- YSbO4 (Cmm2): ML-r2SCAN shifted to the HSE06 gap estimated blueshift of the absorption onset from the bandgap 0.492 eV
- C$_2$H$_3$F$_2$NO (P2$_1$/c): ML-r2SCAN+rVV10 shifted to the HSE06 gap estimated blueshift of the absorption onset from the bandgap 0.100 eV
- C18H15CrWB3 (P-1): ML-r2SCAN+rVV10 shifted to the HSE06 gap estimated blueshift of the absorption onset from the bandgap 0.041 eV
- cubic perovskite CoCaH$_3$: ML-r2SCAN shifted to the HSE06 gap estimated blueshift of the absorption onset from the bandgap 0.508 eV